Estimates, from a fitted model

# ML-estimated Debye temperature Θ_D [K]; ML-estimated bulk modulus [GPa]
Fe2.14Co0.5HfTe2 | 223 58
P63/mmc Zr3GeC2 | 560 177
Sc₂Zn₃Cu₉P₇ | 337 106
MnIn3Ir | 222 101
LuCo₆Ge₆ | 458 169
SiNi₁.₆Cu₀.₄P₄O₁₄ | 559 72
Gd₄MgHg | 170 44.0
Rb₂Na₀.₂Li₀.₈ErF₆ | 295 42.2